{"formula": "GaSe(0001) (P6_3/mmc) grown on CuGaS2(110)", "xc": "ML-r2SCAN+rVV10 with HSE06 band edges", "ΔE_c (GaSe relative to CuGaS2) [eV]": 0.13}
{"formula": "Pm-3m SrZrO3(110) on I-42m Ag2BaGeS4(100)", "xc": "ML-r2SCAN+rVV10 with HSE06 band edges", "ΔE_c (SrZrO3 relative to Ag2BaGeS4) [eV]": 0.90}
{"formula": "Zr3GaMg8", "sg": "No. 160", "xc": "ML-DFT (r2SCAN)", "elastic stiffness C44 [GPa]": 42.3}
{"formula": "SrCo6O11", "sg": "P63/mmc", "xc": "ML-r2SCAN+U", "basal-plane hole effective mass [m_0]": 7.0}
{"formula": "CaAsS", "sg": "No. 5", "xc": "ML-DFT (r2SCAN)", "F_vib(200 K) [meV per atom]": 11.8}
{"formula": "Fe4Pt2Rb3", "sg": "No. 12", "xc": "ML-DFT (r2SCAN)", "largest principal value of ω_p [eV]": 2.88}
{"formula": "Rb2GdScO4", "sg": "No. 19", "xc": "ML-r2SCAN+rVV10 shifted to the HSE06 gap", "n(589 nm)": 1.86}
{"formula": "CuRh2S4", "sg": "No. 227", "xc": "ML-DFT (r2SCAN)", "speed of sound (longitudinal) [km s⁻¹]": 5.37}
{"formula": "InNi16Pd3", "sg": "I212121", "xc": "ML-DFT (r2SCAN)", "Θ_D from the first moment of the phonon DOS [K]": 359}
{"formula": "La3Pd4Al7", "sg": "No. 12", "xc": "ML-DFT (r2SCAN)", "total solar absorptance of an opaque surface [%]": 37.1}
{"formula": "NbNi5Pd4", "sg": "No. 123", "xc": "ML-DFT (r2SCAN)", "elastic stiffness C13 [GPa]": 167}
{"formula": "BaTl2F8", "sg": "C2", "case": "at 300 K", "xc": "ML-DFT (r2SCAN)", "four-phonon scattering as a percentage of all scattering of heat-carrying phonons": 14.9}